According to ML-r²SCAN+rVV10, Ga(010) on LaScO3(010) (orthorhombic perovskite structure) (remark: this method failed a lab check) has a min(W_sep, 2γ_metal) of 1.34 J/m2.
According to ML-r²SCAN+rVV10, the HfSi (111) (FeB type)/Mg (0001) interface (remark: this method failed a lab check) has a min(W_sep, 2γ_metal) of 1.31 J/m2.
According to ML-r²SCAN+rVV10, the Pd2Si (0001) (Fe2P type)/Pd (111) interface (remark: this method failed a lab check) has a min(W_sep, 2γ_metal) of 3.37 J/m2.
At the ML-r²SCAN+rVV10 level, the SiO2 (0001) (quartz structure)/Re (0001) interface (remark: this method failed a lab check) shows a min(W_sep, 2γ_metal) of 0.356 J/m2.
According to ML-r²SCAN+rVV10, the HfSi2 (101) (C49 type)/Cr (110) interface (remark: this method failed a lab check) has a min(W_sep, 2γ_metal) of 3.71 J/m2.
At the ML-r²SCAN+rVV10 level, the BeAl2O4 (101) (olivine type)/Re (0001) interface (remark: this method failed a lab check) shows a min(W_sep, 2γ_metal) of 1.49 J/m2.
According to ML-r²SCAN+rVV10, the Mo-terminated SrMoO3 (001) (cubic perovskite type)/Pt (001) interface (remark: this method failed a lab check) has a min(W_sep, 2γ_metal) of 2.69 J/m2.
According to ML-r²SCAN+rVV10, the Y2SiO5 (−111) (X2 oxyorthosilicate type)/Cu (001) interface (remark: this method failed a lab check) has a min(W_sep, 2γ_metal) of 1.07 J/m2.
According to ML-r²SCAN+rVV10, the Mo2B (101) (CuAl2 type)/Pt (111) interface (remark: this method failed a lab check) has a min(W_sep, 2γ_metal) of 4.20 J/m2.
At the ML-r²SCAN+rVV10 level, the ZrN (110) (rock salt type)/Li (110) interface (remark: this method failed a lab check) shows a min(W_sep, 2γ_metal) of 1.08 J/m2.
At the ML-r²SCAN+rVV10 level, the MoN (0001) (δ-MoN type)/Rh (111) interface (remark: this method failed a lab check) shows a min(W_sep, 2γ_metal) of 3.44 J/m2.
At the ML-r²SCAN+rVV10 level, Pt3Sn(111) on Ta2Si(112) (CuAl2 structure) (remark: this method failed a lab check) shows a min(W_sep, 2γ_metal) of 3.35 J/m2.
According to ML-r²SCAN+rVV10, the SnO2 (101) (rutile type)/Na (110) interface (remark: this method failed a lab check) has a min(W_sep, 2γ_metal) of 0.61 J/m2.
At the ML-r²SCAN+rVV10 level, the HfSiO4 (101) (zircon type)/Ru (0001) interface (remark: this method failed a lab check) shows a min(W_sep, 2γ_metal) of 1.35 J/m2.
At the ML-r²SCAN+rVV10 level, Ag(001) on BaWO4(001) (scheelite structure) (remark: this method failed a lab check) shows a min(W_sep, 2γ_metal) of 0.50 J/m2.
At the ML-r²SCAN+rVV10 level, the AlF3 (01−12) (rhombohedral trifluoride type)/K (110) interface (remark: this method failed a lab check) shows a min(W_sep, 2γ_metal) of 0.275 J/m2.
According to ML-r²SCAN+rVV10, the SrSnO3 (001) (orthorhombic perovskite type)/Al (111) interface (remark: this method failed a lab check) has a min(W_sep, 2γ_metal) of 2.07 J/m2.
At the ML-r²SCAN+rVV10 level, the V-terminated SrVO3 (001) (cubic perovskite type)/Li (110) interface (remark: this method failed a lab check) shows a min(W_sep, 2γ_metal) of 1.23 J/m2.
At the ML-r²SCAN+rVV10 level, the TaC (110) (rock salt type)/W (110) interface (remark: this method failed a lab check) shows a min(W_sep, 2γ_metal) of 5.3 J/m2.
According to ML-r²SCAN+rVV10, Pt(001) on NbC(001) (rock salt structure) (remark: this method failed a lab check) has a min(W_sep, 2γ_metal) of 3.58 J/m2.
At the ML-r²SCAN+rVV10 level, K(110) on TaC(110) (rock salt structure) (remark: this method failed a lab check) shows a min(W_sep, 2γ_metal) of 0.260 J/m2.
At the ML-r²SCAN+rVV10 level, the Mo2C (111) (ζ-Fe2N type)/CuAu (101) interface (remark: this method failed a lab check) shows a min(W_sep, 2γ_metal) of 2.80 J/m2.
According to ML-r²SCAN+rVV10, the TiC (110) (rock salt type)/Pd (001) interface (remark: this method failed a lab check) has a min(W_sep, 2γ_metal) of 4.38 J/m2.
At the ML-r²SCAN+rVV10 level, the Li3PO4 (010) (lithiophosphate type)/Ag (111) interface (remark: this method failed a lab check) shows a min(W_sep, 2γ_metal) of 0.480 J/m2.
According to ML-r²SCAN+rVV10, the AlF3 (01−12) (rhombohedral trifluoride type)/Zr (0001) interface (remark: this method failed a lab check) has a min(W_sep, 2γ_metal) of 1.29 J/m2.
According to ML-r²SCAN+rVV10, the ZnWO4 (010) (wolframite type)/Ru (0001) interface (remark: this method failed a lab check) has a min(W_sep, 2γ_metal) of 1.35 J/m2.
At the ML-r²SCAN+rVV10 level, the RhSi (110) (FeSi type)/In (101) interface (remark: this method failed a lab check) shows a min(W_sep, 2γ_metal) of 1.02 J/m2.
According to ML-r²SCAN+rVV10, Co(0001) on TiAl-ended Ti3AlN(001) (antiperovskite structure) (remark: this method failed a lab check) has a min(W_sep, 2γ_metal) of 3.72 J/m2.
At the ML-r²SCAN+rVV10 level, the LiGaO2 (010) (β-NaFeO2 type)/Al3Sc (111) interface (remark: this method failed a lab check) shows a min(W_sep, 2γ_metal) of 1.72 J/m2.
At the ML-r²SCAN+rVV10 level, the MoO2 (100) (tugarinovite type)/Y (0001) interface (remark: this method failed a lab check) shows a min(W_sep, 2γ_metal) of 2.42 J/m2.
At the ML-r²SCAN+rVV10 level, the V-terminated VB2 (0001) (aluminium diboride type)/Ni (001) interface (remark: this method failed a lab check) shows a min(W_sep, 2γ_metal) of 5.7 J/m2.
At the ML-r²SCAN+rVV10 level, the N-terminated TaN (11−21) (ε-TaN structure)/Nb (110) interface (remark: this method failed a lab check) shows a min(W_sep, 2γ_metal) of 4.14 J/m2.